Machine-learning estimates, not calculations

orthorhombic Si2N2O, empty N lattice site directly beside interstitial Mn by ML-predicted HSE06 (remark: shallow levels aren't counted) => ε(0/-1) above the valence band maximum 4.78 eV
α-Al2O3, Cd_Al-S_O pair by estimated HSE06 (remark: shallow levels aren't counted) => transition level above valence band (+5/+3) 0.23 eV
rutile SnO2 (space group P42/mnm), Ba on Sn's site next to Mg on Sn's site by estimated HSE06 => energy gain upon Ba_Sn(0) + Mg_Sn(0) → Ba_Sn–Mg_Sn(0) 2.28 eV
zinc-blende GaP, La_Ga with a neighbouring V_Ga in the -3 charge state by surrogate r2SCAN => migration enthalpy 2.5 eV
4H-SiC, Al on Si's site next to La on C's site by ML-predicted HSE06 => binding energy for all-neutral constituents 2.38 eV
Sc2O3 (space group Ia-3), Hf migration by the interstitial mechanism, bixbyite, charge 0 by estimated r2SCAN => long-range migration barrier 1.97 eV
diamond (C), V_C-Ni_i pair by ML-estimated HSE06 => binding energy of the complex formed via v_C(0) + Ni_i(+1) → v_C–Ni_i(+1) 4.95 eV
c-Si, interstitial Cr beside a Se atom occupying a Si site by surrogate HSE06 => complex binding energy for total charge +1 0.87 eV
monoclinic HfO2 (space group P21/c), Si on O's site next to interstitial H by estimated HSE06 => binding energy associated with Si_O(0) + H_i(+1) → Si_O–H_i(+1) 1.34 eV
anatase TiO2, interstitial Lu [+3] by ML-estimated HSE06 => migration barrier 1.54 eV
wurtzite AlN (space group P63mc), single O interstitial in the first coordination shell of P substituting for N by estimated HSE06 (remark: shallow levels aren't counted) => transition level above valence band (+1/0) 1.6 eV
baddeleyite (ZrO2), Fe on Zr's site next to a vacancy of O by ML-estimated HSE06 => binding energy (positive if they attract) (between neutral defects) 4.77 eV
zinc-blende ZnSe, Mg_Zn-P_Zn pair by surrogate HSE06 (remark: shallow levels aren't counted) => energy of the +1/-1 transition above the valence band top 1.78 eV
zinc-blende InP, Si on the In site paired with a Ni_i interstitial by surrogate HSE06 => association energy for Si_In(+1) + Ni_i(0) → Si_In–Ni_i(+1) 0.15 eV
hexagonal La2O3, In substituting for La next to C at a site normally held by O by estimated HSE06 => fixed-charge binding energy for C_O(-2) + In_La(0) → C_O–In_La(-2) 0.89 eV
β-Si3N4, Bi_i(+3) by ML-predicted r2SCAN => diffusion barrier 0.42 eV
bulk 2H-WSe2, interstitial Ge atoms with charge 0 by ML-estimated r2SCAN => kinetic barrier to long-range diffusion 1.09 eV
HfSiO4 (space group I41/amd), Mg at a site normally held by Si immediately neighbouring one Al atom in place of a host Si atom by surrogate HSE06 => binding energy for Al_Si(0) + Mg_Si(+2) → Al_Si–Mg_Si(+2) 0.6 eV
InGaZnO4 (space group P2/m), one P atom in place of a host Zn atom immediately neighbouring Sn substituting for In, an ordered alloy by estimated HSE06 => binding energy (positive if they attract) (Fermi level at mid-gap) -0.87 eV
wurtzite BeO, Ru(i) [+2] by surrogate r2SCAN => long-range migration barrier 2.34 eV
rock-salt MgO, single Mn interstitial and the Mn_i defect on neighbouring sites by surrogate HSE06 => binding energy of the pair in charge state +1 0.98 eV
α-quartz SiO2, one Ca atom in place of a host Si atom adjacent to interstitial Na by ML-predicted HSE06 => binding energy when E_F lies at the conduction band's bottom 0.63 eV
wurtzite GaN (space group P63mc), single N vacancy and substitutional In on the Ga site side by side by ML-estimated HSE06 => energy lowering upon pairing, In_Ga(0) + v_N(+3) → In_Ga–v_N(+3) 0.08 eV
ZnS (space group F-43m), interstitial titanium diffusion, zinc-blende, charge 0 by ML-estimated r2SCAN => migration barrier 1.26 eV
zinc-blende GaSb, complex of Te substituting for Sb and the O-on-Sb substitution at nearest-neighbour separation by estimated HSE06 => binding energy of the pair in charge state +2 0 eV
HfZrO4 (space group Pc), Fe at a site normally held by Hf immediately neighbouring Sc at a site normally held by Zr, an ordered alloy by ML-HSE06 => binding energy of the +1 complex 0.34 eV
zinc-blende SiGe (space group F-43m), B on Si's site next to Be on Si's site, an ordered alloy by ML-predicted HSE06 => binding energy (positive if they attract) (B_Si(-1) + Be_Si(-2) → B_Si–Be_Si(-3)) -0.69 eV
rock-salt ZrN, I on the Zr site paired with a Zr vacancy by estimated r2SCAN => long-range migration barrier 3.69 eV
quartz-type GeO2, substitutional yttrium on the germanium sublattice next to a nickel interstitial by ML-predicted HSE06 => binding energy in the neutral charge state 2.43 eV
WS2 (space group P63/mmc), Br_i [+1], bulk 2H by ML-r2SCAN => migration barrier 1.23 eV
LiTaO3 (space group R3c), Pt migration by the interstitial mechanism, rhombohedral, charge +2 by ML-r2SCAN => hopping barrier for long-range diffusion 2.11 eV
germanium, F_Ge substitutional defect next to the F-on-Ge substitution by estimated HSE06 => charge-neutral pair binding energy 2.91 eV